Learned estimates of DFT results (not calculations).

With ML-hybrid DFT (HSE06), we obtain for K7Na7Sr2Rh16N2O30 in Cc an estimated VBM–CBM gap of 2.23 eV.
With ML-hybrid DFT (HSE06), we obtain for MgCa3O4 in Cmmm an estimated VBM–CBM gap of 5.65 eV.
With ML-hybrid DFT (HSE06), we obtain for LaF3 in Fm-3m an estimated VBM–CBM gap of 9.21 eV.
Calculations on Zn8Al7SbAs8S8 in R3m with ML-GW (G0W0 from r2SCAN) yield an estimated VBM–CBM gap of 1.47 eV.
Calculations on Y2SiO in I41/amd with ML-hybrid DFT (HSE06) yield an estimated VBM–CBM gap of 0.00 eV.
Calculations on K2Mg2BiSb in P4mm with ML-hybrid DFT (HSE06) yield an estimated VBM–CBM gap of 1.40 eV.
Calculations on Pd3Cu4Sr2O12 in I4/mmm with ML-hybrid DFT (HSE06) yield an estimated VBM–CBM gap of 0.65 eV.
With ML-hybrid DFT (HSE06), we obtain for Co2Ta2Ge2C in C2/m an estimated VBM–CBM gap of 0.00 eV.
Calculations on LaAsO4 in R-3m with ML-hybrid DFT (HSE06) yield an estimated VBM–CBM gap of 6.16 eV.
With ML-hybrid DFT (HSE06), we obtain for BeCoSi in Fdd2 an estimated VBM–CBM gap of 0.00 eV.
With ML-hybrid DFT (HSE06), we obtain for TiCuBi2O6 in P21/c an estimated VBM–CBM gap of 2.78 eV.
Calculations on Os3Sc2Si in P63/mmc with ML-hybrid DFT (HSE06) yield an estimated VBM–CBM gap of 0.00 eV.